According to ML-r2SCAN+rVV10, 1L-SnSe2 contacted by NiTe2 has an energy per unit area to separate the interface into unrelaxed slabs of 0.32 J/m^2. According to ML-r2SCAN, Ta19.3Ge7.8Zr3O69.9 glass (remark: a learned potential made the glass) has a static dielectric constant ε_0 of 14.8. At the ML-r2SCAN+rVV10 level, a film of Fm-3m TbAs(100) on R-3m LaSb5O12(10-11) (remark: this method failed a lab check) shows a W_sep of 1.22 J/m^2. According to ML-r2SCAN+rVV10, amorphous Zr87Si13 oxide (remark: a learned potential made the glass) has a mass density (ρ) of 5.11 g/cm3.